Estimates, from a fitted model

Columns: ML-estimated microhardness [gigapascals]; ML-estimated characteristic Debye temperature [K]; ML-estimated thermal conductivity [W m⁻¹ K⁻¹]
Nb1.23Mn1.77 8.5 397 7.3
BaIn2SiS6 3.54 245 0.77
HfVTaCoNbC₅ 18.1 565 13.6
Hf₂SbN 7.1 259 14.8
MnAs₂ 4.86 352 4.77
GeC (P63mc) 23.0 738 443
ordered TiSi₀.₅Sn₀.₅ 7.1 415 16.2
Rb2TiNa2S4 1.34 203 0.97
OP₂Pd₂ 5.6 263 19.4
AlAs₀.₁₆P₀.₈₄ 7.1 496 22.6
Ti₅Sn₃N 5.9 363 3.87
HfIr2Se6 2.63 204 4.69
WC₂ 34.1 758 124
Te₀.₉₈S₀.₀₂ 0.71 150 1.59
CoLa₂ 1.83 151 2.15
Nb₁₁Si₈ 13.8 521 19.7
dinickel germanide 3.81 339 22.0
Ti0.7W0.3C 34.7 779 26.5
Zr3N2 12.0 466 20.7
As₀.₁₈P₀.₈₂ 4.29 288 12.4
Co₆Lu₃B₃₆C₂ 24.2 792 20.7
CoVO 7.8 471 7.8
Sm3Eu3Ag5S10 1.83 228 1.03
CrBi 1.81 204 10.9